ML estimates for real and hypothetical materials.

- Ba3Sn3Si2O13 (P-62m): ML-r2SCAN and HSE06 ionic part of the relative permittivity 8
- Mn2Ge2As3P (C2, #5), evaluated at temperature T = 300 K: ML-r2SCAN polycrystalline lattice thermal conductivity (100 nm grain size) 6 W/m-K
- Pd2MgRh3Ge4 (P-4m2, #115): ML-r2SCAN real part of the dielectric constant at a wavelength of 633 nm 0
- K3Sr3InAs4 (P63mc): ML-r2SCAN+rVV10 and r2SCAN max. thickness-shear k² 3 %
- InGaAs (In content 12.5%)/InGaP (In content 37.5%) heterojunction grown on In0.0625Al0.9375As(001): ML-HSE06 with spin–orbit coupling estimated band gap Eg of In0.375Ga0.625P 1.8 eV
- Sc2Te2S (R3m, #160): ML-r2SCAN+rVV10 longitudinal wave speed cL 3.7 km/s
- Re5Si6 (P6_3/mcm, #193): ML-r2SCAN specific heat at constant volume at 298 K 0.22 kJ/(kg K)
- Sc6Rh2In (Immm, #71): ML-r2SCAN interband ε2 at 0.75 eV 46
- Cu2Rh4Ga3Sn (P-4m2, #115): ML-r2SCAN elastic stiffness constant C44 65 GPa
- Mn (Pm-3n): ML-r2SCAN widest gap in the phonon density of states 3 cm^-1
- Ca3Sc2Al2Rh3W2 (P1): ML-r2SCAN localized surface plasmon resonance quality factor −ε1/ε2 at 633 nm 0.1
- SrTi6O13 (P-1, #2): ML-r2SCAN largest ωLO among the polar modes 875 cm^-1
- SrMgO2 (P4/nmm): ML-r2SCAN infrared intensity sum 2319 km/mol
- SAgGa (C2/m): ML-r2SCAN D(EF) 0.08 per eV per atom
- CaAu5 (F-43m, #216): ML-r2SCAN vibrational free energy at 298 K -81 meV atom⁻¹
- Rh2Se3 (R-3c, #167): ML-r2SCAN universal elastic anisotropy (AU) 0.23
- Cu7Co (Fm-3m, #225): ML-r2SCAN interband ε2 at 1 eV 44
- CaIr5P2 (Immm, #71): ML-r2SCAN current spin polarisation P 9 %
- La2YAs3 (P-3m1, #164): ML-r2SCAN+rVV10 D(EF) 0.043 per eV per atom
- KRbMgZnF6 (C2/m), (311) surface, from the bulk band edges: ML-r2SCAN+U CBM depth below vacuum 1.2 eV
- Ca2Ga10SbMo5 (C2/m, #12): ML-r2SCAN universal elastic anisotropy (AU) 0.3
- melt-quenched amorphous Ti–Te–O–N (34.6 at.% Ti, 5.6 at.% Te, 18.5 at.% O and 41.3 at.% N): ML-r2SCAN+rVV10 (remark: a learned potential made the glass) avg. CN of cations 5.2
- RbPF6 (R-3, #148): ML-r2SCAN with spin–orbit coupling spin-splitting coefficient α for conduction electrons 0.000 eV Å
- TiSnSiO5 (Pnnm, #58): ML-r2SCAN+U magnetic moment per atom 0.00 μB/atom
- TlNiF3 (Pm-3m): ML-r2SCAN universal elastic anisotropy (AU) 0.07
- ZrPd2 (P6_222, #180): ML-r2SCAN E_coh with spin-orbit coupling 5.4 eV per atom
- TeBiAl2S4 (I-42m): ML-r2SCAN Fröhlich coupling constant α for electrons 1.6
- Te2Se2O3 (P1, #1): ML-r2SCAN+rVV10 estimated minimum direct band gap 1.7 eV
- BaPtMg (P6_3/mmc, #194): ML-r2SCAN imaginary dielectric function ε2(633 nm) 12
- CeV4O12 (P4/nbm, #125): ML-r2SCAN E(VB) − E(VB−1) 0.00 eV
- BaAg2Zn3 (P6/mmm): ML-r2SCAN total DOS at the Fermi energy 0.50 per eV per atom
- Ir4Sn (C2/m): ML-r2SCAN opaque-surface solar absorptance α_sol 35 %